| compound | space group | case | functional | remark | result |
|---|---|---|---|---|---|
| glassy Si$_{0.57}$Ge$_{0.22}$Al$_{0.17}$Ba$_{0.04}$O$_{1.875}$ | - | - | ML-r²SCAN | a learned potential made the glass | zero-frequency dielectric constant 5.14 |
| Zr$_8$O$_{15}$H$_2$ | Pmm2 | for T = 300 K | ML-r²SCAN | - | monoisotopic lattice thermal conductivity 4.3 W m-1 K-1 |
| Ge$_{0.9375}$Sn$_{0.0625}$/ZnSe heterojunction, (001) orientation, at the in-plane lattice constant of Ge | - | - | ML-HSE06 with spin–orbit coupling | this method failed a lab check | CBO (ZnSe − Ge$_{0.9375}$Sn$_{0.0625}$) 0.11 eV |
| Al$_8$ScGd$_7$O$_{24}$ | Pm$\bar{3}$m | - | ML-r²SCAN | - | m$_e$* 6.2 mₑ |
| InAc$_3$O$_6$ | R$\bar{3}$ | O vacancy (V$_{O}$) | ML-DD-RSH-CAM | further charges may be stable | (+1/0) charge transition level above the VBM 4.15 eV |
| tetragonal Cs3TaCl7 | P4/mbm | - | ML-r2SCAN+rVV10 | - | formation energy -2.08 eV/atom |
| Hf4SnSiC2 | P-6m2 | - | ML-r²SCAN | - | predicted bandgap energy 0.00 eV |
| Pt$_2$PdCaO$_6$ | Cmmm | Ca_Pt + Pt_Ca antisite pair, charge: 0 | ML-r²SCAN | - | antisite pair formation energy (nearby sites) 3.26 eV |
| InGaAs$_2$(110) with a CuAl overlayer | - | - | ML-r²SCAN | - | interfacial energy per unit area (γ$_{int}$) 0.96 J m-2 |
| AuCaO$_2$ | Cmce | - | ML-PBE0 | - | formation energy -1.58 eV/atom |
| Sr$_{15}$MgO$_{16}$ | Im$\bar{3}$m | - | ML-r2SCAN+rVV10 | - | predicted bandgap energy 3.75 eV |
| glassy Ga$_{12}$Ge$_{23}$S$_{48}$Se$_6$Si$_{11}$ | - | - | an ML model of a learned potential | - | mass density 3.14 g/cc |